# ML estimates for real and hypothetical materials (not first-principles results)

formula	space group	case	theory	remark	result
B-terminated ReB₂(0001) (rhenium diboride structure)–Mo(110) interface	-	-	ML-r²SCAN+rVV10	this method failed a lab check	work of interfacial separation per unit area 4.77 J/m²
stack with a mixed oxide of technetium (50%) and phosphorus (50%) between amorphous SiO₂ and amorphous HfO₂	-	-	ML-r²SCAN	a learned potential made the glass; this method failed a lab check; the HfO2 is largely crystalline	ΔVth -0.333 V
EuYMo₄N₇	P6₃mc	-	ML-HSE	-	predicted energy gap 0.00 eV
melt-quenched amorphous tungsten-silicon-boron-nitrogen (21 at.% W, 26 at.% Si, 34 at.% B and 19 at.% N, 2.284 g/cm3)	-	-	ML-r²SCAN+rVV10	a learned potential made the glass	Young's modulus (Y) 183 GPa
FeSe2	Pnnm	Sb on Se's site, in the growth that favours it most	ML-r²SCAN with HSE06 band edges	further charges may be stable	formation energy for EF in the middle of the band gap 1.68 eV
CaSnO₃(001) (orthorhombic perovskite structure)–In(101) interface	-	-	ML-r²SCAN+rVV10 with HSE06 band edges	-	Ec − EF at the interface 0.63 eV
Li2SnN2	P-3m1	(10-11) surface	ML-r²SCAN	-	valence band maximum below the vacuum level 3.74 eV
amorphous Sn65Zn29Ga6 oxide	-	-	ML-r²SCAN	a learned potential made the glass	dielectric constant κ (static) 14.5